Estimates, from a fitted model

# ML-estimated Debye θ [K]; ML-estimated coefficient of thermal conductivity [W/(cm K)]; ML-estimated bulk modulus B [GPa]; ML-estimated volume per atom [Å³]; ML-estimated heat of formation [eV/atom]
CuS2Pb [#216] = 196 0.016 60 22.6 -0.35
YW2 = 279 0.21 170 19.85 0.04
PrFeCo3B = 339 0.12 150 13.20 -0.28
Zr2BRu6 = 371 0.13 260 14.30 -0.41
Mn2Sb0.97Ge0.03 = 230 0.044 53 17.87 -0.10
SrCu2Sb0.22As1.78 = 236 0.13 64 19.36 -0.59
H3C2SBrO [#62] = 204 0.018 10 14.04 -0.24
Ba0.85Ni0.2As12Ir3.8 [#204] = 302 0.039 140 19.06 -0.52
LaAl12 = 439 0.41 76 18.58 -0.18
La0.57Ca0.43B6 = 873 0.44 180 9.87 -0.46
SmSbPt [#216] = 254 0.026 110 23.9 -1.29
CeCdCu4 = 263 0.21 100 16.25 -0.19
YTlCu4 = 284 0.019 100 15.75 -0.23
NdReSb3 = 221 0.067 90 24.4 -0.49
Eu3GdCo6SbAs6 = 258 0.074 59 18.37 -0.77
CoCr3 = 530 0.09 200 11.76 0.04
Ti5Al2Si = 533 0.08 120 16.22 -0.54
Ba2Nd3ZnSb5 = 202 0.0077 44 32.6 -1.16
KI0.9Br0.1 = 133 0.017 13 43.3 -1.73
K8GaAgGe2Se10 = 180 0.0048 21 29.9 -1.06
Ni2Au = 290 0.65 180 12.93 0.02
SrAg2SnSe4 = 164 0.0049 37 26.5 -0.78
Ba0.92Pd4Sb9.8Sn2.2 = 212 0.070 73 25.1 -0.43
Sr2BiCoO6 = 358 0.021 130 13.01 -2.06
Mo5Ge0.04Si0.96B2 [I4/mcm] = 517 0.25 280 12.46 -0.42
Al2Pd3 = 322 0.34 160 14.18 -0.87
Hf4Rh2O [Fd-3m] = 180 0.029 190 16.62 -1.34
SrGe3Rh = 271 0.19 80 20.0 -0.59
Zr0.95Si0.05F4 = 421 0.033 73 12.61 -3.97
Ba2Fe3O23Sb12 = 255 0.013 45 16.36 -1.68
Al3Ge = 381 0.67 74 17.67 -0.06
Nd2Al3P2 = 351 0.15 80 21.7 -1.03